Neural-network predictions for possibly hypothetical materials (not calculations)

Q: What does ML-r2SCAN+U give for Ni$_{7}$FeO$_{8}$ (space group Fm$\bar{3}$m, no. 225)?
A: The predicted band gap is 1.96 eV.

Task: estimate the ML-DFT (r2SCAN) result for Ti3C2P (space group P63/mmc).
Answer: predicted band gap 0.00 eV

Q: What does ML-r2SCAN with hybrid band edges give for amorphous Al0.7Y0.3O1.29N0.14 on GaN (remark: a learned potential made the glass; this method failed a lab check)?
A: The conduction band offset (CBO, Al$_{0.7}$Y$_{0.3}$O$_{1.29}$N$_{0.14}$ relative to GaN) is 1.96 eV.

Q: What does ML-DFT (r2SCAN) give for disodium oxide (space group P$\bar{6}$2m, no. 189)?
A: The hole effective mass m$_{h}$* is 4.9 m_e.

Task: estimate the ML-DFT (r2SCAN) result for Sr$_{3}$Au$_{4}$Al$_{4}$ (space group Immm, no. 71).
Answer: shear modulus G 26.1 GPa

Q: What does ML-DFT (r2SCAN) give for the (01-12) surface of Y8CSe4S3 (space group R-3m)?
A: The workfunction is 2.57 eV.

Q: What does ML-DFT (r2SCAN) give for Ta2FeAl3 (space group Pbcm)?
A: The intraband plasma frequency is 1.99 eV.

Task: estimate the ML-r2SCAN with HSE06 band edges result for Sr substituting for Ag (SrAg) in Ag$_{2}$LuAlO$_{4}$ (space group P$\bar{3}$m1, no. 164) (remark: further charges may be stable).
Answer: (+/0) donor level above the valence band 2.62 eV